Calculated results with some random noise added

compound, space group, case, method, remark, result
hexagonal La2O3, -, substitutional Al on the La sublattice paired with Sr in place of one La atom, approximate HSE06, -, ε(0/-1) above the valence band maximum 0.86 eV
"crystalline InGaZnO4, with Ga and Zn ordered in rows", -, vacancy on the Zn sublattice immediately neighbouring N substituting for O, approximate HSE06, N_O–v_Zn(-3) can rearrange into a lower defect; N_O–v_Zn can rearrange into a lower defect; at or just beyond a band edge in HSE06, ε(-2/-3) above the valence band maximum 3.34 eV
4H-SiC, P63mc, N on C's site next to interstitial F, approximate HSE06, -, (+2/0) level measured from the valence band maximum -0.23 eV
wurtzite GaN, P63mc, Be on the Ga site paired with Fe at a Ga site, approximate HSE06, -, -1/-2 level relative to the VBM 3.11 eV
zinc-blende GaAs, F-43m, Si_Ga-V_As complex, approximate HSE06, Si_Ga–v_As(-1) can rearrange into a lower defect; Si_Ga–v_As can rearrange into a lower defect, location of ε(0/-1) above the valence band edge 1.19 eV
wurtzite BeO, -, first-neighbour pair formed by the F-on-O substitution and the B_Be substitutional defect, approximate HSE06, B_Be–F_O can rearrange into a lower defect, position of the -1/-2 level above the VBM 7.62 eV
germanium, -, single Ge vacancy paired with the V_Ge defect at nearest-neighbour distance, approximate HSE06, -, position of the -2/-3 level above the VBM 0.11 eV
bixbyite In2O3, -, first-neighbour pair formed by a vacant In site and interstitial H, approximate HSE06, the host may rearrange around v_In–H_i(+2); the host may rearrange around v_In–H_i(+1), transition level above valence band (+2/+1) 0.88 eV